Estimated by a model fitted to DFT

Within ML-HSE, a pair made of In on the Si site and Ba on the C site in 4H-SiC [No. 186] is found to have a binding energy (positive if they attract) (Ba_C(+1) + In_Si(-1) → Ba_C–In_Si(0)) of 1.3 eV.

A pair made of a Li interstitial and a H interstitial in monoclinic HfO2 was studied in surrogate HSE, where its binding energy (positive if they attract) (between neutral defects) equals 3.36 eV.

Within estimated HSE, a pair made of a Cr interstitial and Ca on the Al site in corundum (Al2O3) (remark: shallow levels aren't counted) is found to have a transition level above valence band (+2/+1) of 2.19 eV.

A pair made of a vanadium interstitial and a Cu interstitial in alpha-quartz SiO2 was studied in surrogate HSE, where its binding energy (positive if they attract) (Cu_i(+1) + vanadium_i(+2) → Cu_i–vanadium_i(+3)) equals -1.42 eV.

Y on Ga's site next to interstitial N in beta-Ga2O3 [C2/m] was studied in ML-predicted HSE, where its binding energy (positive if they attract) (Y_Ga(0) + N_i(-1) → Y_Ga–N_i(-1)) equals 0.42 eV.